Machine-learning estimates, not calculations

With ML-estimated r²SCAN+rVV10, we obtain for orthorhombic LaYO3(110) grown on orthorhombic FeAs2(001) a work of separation of 1.5 J m-2.
Calculations on cubic Nb(100) grown on hexagonal PrBr3(11-20) with ML-estimated r²SCAN+rVV10 (remark: this method failed a lab check: work of separation) yield a work of separation of 0.85 J m-2.
Calculations on rhombohedral SrNiF6(11-20) grown on tetragonal Bi2MgO6(110) with ML-estimated r²SCAN+rVV10 yield a work of separation of 0.44 J m-2.
Calculations on hexagonal MgB2(10-11) grown on monoclinic NbSe3(001) with ML-estimated r²SCAN+rVV10 yield a work of separation of 1.23 J m-2.
With ML-estimated r²SCAN+rVV10, we obtain for tetragonal Ba3TiS5(001) grown on cubic SrZrO3(100) a work of separation of 0.98 J m-2.
Calculations on Immm Li2PdO2(011) on Pbcn AlTaO4(001) with ML-estimated r²SCAN+rVV10 yield a work of separation of 0.64 J m-2.
With ML-estimated r²SCAN+rVV10, we obtain for an Y(0001)/AlF3(01−12) stack (remark: this method failed a lab check: a work of adhesion's change between two substrates) a work of separation of 1.21 J m-2.
With ML-estimated r²SCAN+rVV10, we obtain for a Sr(111)/NaF(001) stack (remark: this method failed a lab check: a work of adhesion's change between two substrates) a work of separation of 0.27 J m-2.
With ML-estimated r²SCAN+rVV10, we obtain for cubic Pt(100) grown on cubic KF(100) (remark: this method failed a lab check: work of separation) a work of separation of 0.4 J m-2.
With ML-estimated r²SCAN+rVV10, we obtain for tetragonal FePt(001) grown on hexagonal NbN(10-12) a work of separation of 4.03 J m-2.
Calculations on P-3m1 Pd3P2S8(0001) on P42/mnm CoF2(100) with ML-estimated r²SCAN+rVV10 yield a work of separation of 0.15 J m-2.
With ML-estimated r²SCAN+rVV10, we obtain for cubic Co2MnSi(110) grown on orthorhombic YGe(111) a work of separation of 2.65 J m-2.
Calculations on cubic Au(111) grown on cubic CuAu3(100) with ML-estimated r²SCAN+rVV10 yield a work of separation of 2.63 J m-2.
With ML-estimated r²SCAN+rVV10, we obtain for cubic Ta3Al2C(110) grown on cubic VH2(110) a work of separation of 3.12 J m-2.
Calculations on tetragonal BaTiO3(210) grown on orthorhombic PbO(100) with ML-estimated r²SCAN+rVV10 yield a work of separation of 0.64 J m-2.
With ML-estimated r²SCAN+rVV10, we obtain for cubic LuMg(111) grown on orthorhombic SrCO3(001) (remark: this method failed a lab check: work of separation) a work of separation of 1.28 J m-2.
With ML-estimated r²SCAN+rVV10, we obtain for Fm-3m ThO2(110) on Pnma Sn2S3(101) a work of separation of 0.53 J m-2.
With ML-estimated r²SCAN+rVV10, we obtain for tetragonal Ba3TiS5(001) grown on tetragonal BaO2(001) a work of separation of 0.66 J m-2.
Calculations on C2/m Ni3Sn4(001) on P4/mmm FePt(001) with ML-estimated r²SCAN+rVV10 yield a work of separation of 3.34 J m-2.
Calculations on P-3m1 Ni2In3(10-10) on Fm-3m Fe3Al(110) with ML-estimated r²SCAN+rVV10 yield a work of separation of 3.01 J m-2.
Calculations on SiC(110) [F-43m] grown on hexagonal SrAgP(0001) with ML-estimated r²SCAN+rVV10 yield a work of separation of 1.21 J m-2.
Calculations on Pm-3m HoHg(110) on Immm Nb3B4(101) with ML-estimated r²SCAN+rVV10 yield a work of separation of 3.2 J m-2.
With ML-estimated r²SCAN+rVV10, we obtain for hexagonal NbB2(10-11) grown on tetragonal Mo3B2(110) a work of separation of 5.31 J m-2.
Calculations on cubic NdZn(111) grown on W(110) [Im-3m] with ML-estimated r²SCAN+rVV10 yield a work of separation of 3.53 J m-2.